# Learned estimates of DFT results for real and hypothetical materials (not calculations)

- SrGaGe5 (Cm): ML-DFT-r2SCAN ρ 5.2 g cm⁻³
- tetragonal CrSc3Co4 (I4/mmm): ML-DFT-r2SCAN electron spin polarisation at ε_F 58 %
- tetragonal Ni4In (I4/m): ML-DFT-r2SCAN current spin polarisation P 61 %
- hexagonal LaHfPd4Zn2 (P-6m2): ML-DFT-r2SCAN binding energy per atom relative to free atoms (SOC included) 4.4 eV/atom